Estimated by a model fitted to DFT

compound  system  theory  result
m-HfO2  K on Hf's site next to interstitial H  surrogate HSE06  association energy for K_Hf(0) + H_i(+1) → K_Hf–H_i(+1) 0.5 eV
monoclinic ZrO2  first-neighbour pair formed by Sr occupying one Zr site and one Cu atom in an interstitial position  surrogate HSE06  binding energy (positive if they attract) (Sr_Zr(0) + Cu_i(+2) → Sr_Zr–Cu_i(+2)) 0.25 eV